Estimates, from a fitted model

Each compound, then its ML-estimated forbidden gap [eV]
Ti₀.₈₂Si₀.₁₈O₂ is 3.24
PtC₂O₂ is 2.37
Zn₂Te₃ is 1.26
Ag₂MgSiS₄ is 3.27
RbInI4S0.6O11.4 is 3.87
Si3Li0.1H3.61O0.22 is 2.90
Cs4CuSb1.98Al0.02Cl12 is 1.21
Cu₁.₈O₀.₂CdSnS₄ is 1.34